Task: estimate the ML-HSE06 + SOC result for the junction between MgSe0.8125S0.1875 and InP0.75As0.25 on In0.625Al0.375As(001) (remark: this method failed a lab check).
Answer: electron barrier from MgS0.1875Se0.8125 into InAs0.25P0.75 -0.9 eV

Task: estimate the ML-HSE06 + SOC result for MgSe0.1875Te0.8125/Cd0.4375Mg0.5625Se0.75Te0.25 on InP(001) (remark: this method failed a lab check).
Answer: electron barrier from MgSe0.1875Te0.8125 into Cd0.4375Mg0.5625Se0.75Te0.25 -0.8 eV